At the ML-r2SCAN level, the (110) surface of Be2HfZrO6 (Fm-3m) shows a surface energy σ of 0.94 J m-2.